{"formula": "monoclinic Au₃Cr₂V₄C₃", "sg": "C2/c", "xc": "ML-r²SCAN", "bulk modulus B0 [GPa]": 176}
{"formula": "trigonal P₂O₃ (phosphorus(III) oxide)", "sg": "P321", "xc": "ML-HSE06+D3", "estimated electronic band gap [eV]": 3.75}
{"formula": "Ca7Hg3O2", "sg": "Cmmm", "case": "(010) surface", "xc": "ML-r²SCAN", "r²SCAN ΔE_ads(H) [eV]": -0.59}
{"formula": "hexagonal Zn₃PdIr₂Zr₃", "sg": "P6̄2m", "xc": "ML-r²SCAN", "formation enthalpy [eV atom⁻¹]": -0.72}